Surrogate-model predictions

ML-r2SCAN+rVV10 run on RuO2(110)–Sn(100) interface (remark: this method has passed no lab check, and failed one on pairs that react) finished: work of separation = 1.68 J/m²
ML-r2SCAN+rVV10 run on CrO2(100)/BaAg2(112) stack finished: work of separation = 2.13 J/m²
ML-r2SCAN+rVV10 run on PtCoO2(01-12)/Ti2AlN(10-10) stack finished: work of separation = 2.31 J/m²
ML-r2SCAN+rVV10 run on P4/mmm PdHg(110) on P63/mmc SrCuAs(0001) (remark: this method failed a lab check: work of separation) finished: work of separation = 1.08 J/m²
ML-r2SCAN+rVV10 run on Pbcn W2C(101) on P-3m1 MgCl2(0001) (remark: this method failed a lab check: work of separation) finished: work of separation = 0.44 J/m²
ML-r2SCAN+rVV10 run on K3OI(110)/MgTe(11-20) stack finished: work of separation = 0.2 J/m²
ML-r2SCAN+rVV10 run on Na(100)/TaBO4(110) stack (remark: this method failed a lab check: work of separation) finished: work of separation = 0.83 J/m²
ML-r2SCAN+rVV10 run on Mo3Te4(01-12)/AgCd2GaS4(100) stack (remark: this method failed a lab check: work of separation) finished: work of separation = 0.37 J/m²
ML-r2SCAN+rVV10 run on Nb2C(0001)–CuZn(110) interface (remark: this method has passed no lab check, and failed one on pairs that react) finished: work of separation = 3.95 J/m²
ML-r2SCAN+rVV10 run on Cr3C(001)/Hf(10-10) stack finished: work of separation = 5.81 J/m²
ML-r2SCAN+rVV10 run on TaB(101)–Ni(001) interface (remark: this method has passed no lab check, and failed one on pairs that react) finished: work of separation = 4.69 J/m²
ML-r2SCAN+rVV10 run on BaSnO3(100)/ZnCl2(100) stack finished: work of separation = 0.96 J/m²
ML-r2SCAN+rVV10 run on VIr3(110)/NaScO2(10-14) stack (remark: this method failed a lab check: work of separation) finished: work of separation = 1.13 J/m²
ML-r2SCAN+rVV10 run on Cu(100)/SrMg(111) stack finished: work of separation = 2.11 J/m²
ML-r2SCAN+rVV10 run on SnO2(100)/SrS(100) stack finished: work of separation = 0.69 J/m²
ML-r2SCAN+rVV10 run on HfTe2(0001)/CuRhO2(01-12) stack (remark: this method failed a lab check: work of separation) finished: work of separation = 0.7 J/m²
ML-r2SCAN+rVV10 run on Pd(100)/Nd2O2S(0001) stack (remark: this method failed a lab check: work of separation) finished: work of separation = 1.51 J/m²
ML-r2SCAN+rVV10 run on Ge(111)/Ag2SeO4(011) stack finished: work of separation = 1.07 J/m²
ML-r2SCAN+rVV10 run on ThRh3(110)/KZnF3(110) stack (remark: this method failed a lab check: work of separation) finished: work of separation = 1.42 J/m²
ML-r2SCAN+rVV10 run on P4/mmm FePt(100) on P63/mmc Ta2AlC(0001) finished: work of separation = 5.45 J/m²
ML-r2SCAN+rVV10 run on ZrSi(111)/TiB2(0001) stack finished: work of separation = 4.27 J/m²
ML-r2SCAN+rVV10 run on Fm-3m Ni(111) on I41/amd GdVO4(100) (remark: this method failed a lab check: work of separation) finished: work of separation = 1.15 J/m²
ML-r2SCAN+rVV10 run on YSi(111)–Sr(001) interface (remark: this method has passed no lab check, and failed one on pairs that react) finished: work of separation = 1.08 J/m²
ML-r2SCAN+rVV10 run on MgH2(100)/YNiSb(100) stack finished: work of separation = 1.38 J/m²